* Cs<sub>2</sub>Mg<sub>2</sub>FeH<sub>8</sub> [Pbam]: ML-r²SCAN transverse sound speed 2.5 km/s
* Th<sub>2</sub>Rh<sub>2</sub>Ga [C2/c]: ML-r²SCAN transverse sound speed 1.6 km/s
* HfRh<sub>6</sub>Ge [P4/mmm]: ML-r²SCAN transverse sound speed 2.9 km/s
* ReMn<sub>3</sub>As<sub>4</sub> [Pm]: ML-r²SCAN transverse sound speed 2.6 km/s
* Ba2MnIr3Ga4 [Cm]: ML-r²SCAN transverse sound speed 1.8 km/s
* SrYAu<sub>2</sub>Ga<sub>4</sub> [Amm2]: ML-r²SCAN transverse sound speed 2.3 km/s
* Sc<sub>2</sub>Mn<sub>3</sub>P<sub>3</sub>Pd [Pnma]: ML-r²SCAN transverse sound speed 3.5 km/s
* MnNi5Co6 [Immm]: ML-r²SCAN transverse sound speed 3.2 km/s
* MnNi5Ga4 [C2/m]: ML-r²SCAN transverse sound speed 2.5 km/s
* C<sub>30</sub>H<sub>30</sub>HgN<sub>4</sub> [P-1]: ML-r2SCAN+rVV10 transverse sound speed 1.6 km/s
* La2MgAlAg3Pt9 [P4/mmm]: ML-r²SCAN transverse sound speed 1.8 km/s
* LaAl<sub>4</sub>Cu<sub>5</sub> [Pmm2]: ML-r²SCAN transverse sound speed 3.1 km/s